Formula & Symmetry & Case & Functional & Result \\
\hline
SrP3 & C2/m & (20-1) surface, from the bulk band edges & ML-r²SCAN & ionization potential 3.04 eV \\
monoclinic Ga5Co2 & C2/m, #12 & - & ML-r²SCAN & modulus of rigidity 52 GPa \\